a-Si–B–C (23 at.% Si, 71 at.% B and 6 at.% C, mass density 2.234 g cm⁻³)
functional: ML-r2SCAN+rVV10
remark: a learned potential made the glass
E-modulus: 203 GPa

HfSeAl [P-62m], (10-11) facet
functional: ML-r²SCAN
ΔE_ads(NH3) at the r²SCAN level: -1.2 eV

junction between β-(AlxGa1−x)2O3 (x = 0.25) and β-Al0.5In0.25Ga1.25O3 (substrate: β-Al1.5In0.25Ga0.25O3(001))
functional: an ML model of a dielectric-dependent hybrid+SOC
remark: this method failed a lab check
ΔE_c (β-Al0.5In0.25Ga1.25O3 relative to β-Al0.5Ga1.5O3): -0.2 eV

junction between AlAs and In0.6875Al0.25Ga0.0625As0.9375Sb0.0625 (substrate: GaAs0.5625P0.4375(001))
functional: ML-HSE06+SOC
remark: this method failed a lab check
ΔE_c (In0.6875Al0.25Ga0.0625As0.9375Sb0.0625 relative to AlAs): -0.3 eV

SrTc4Ga2 [R3m]
functional: ML-revTPSS
estimated band-gap energy: 0.0 eV

Pd in Ta at 450 K
functional: ML-r²SCAN
Gibbs free energy of grain boundary segregation: -0.6 eV

Mg8Hg4Zn3BeS16 [I-4m2], (112) surface
functional: ML-r²SCAN
E_surf: 0.6 J m⁻²

a-Ga0.08Ge0.13Te0.79
functional: ML-r2SCAN+rVV10
remark: a learned potential made the glass
formation energy per atom: 0.0 eV/atom